BRu<sub>2</sub>SrZn in P31m was studied in ML-r2SCAN meta-GGA, where its longitudinal wave speed c<sub>L</sub> equals 4.83 km/s.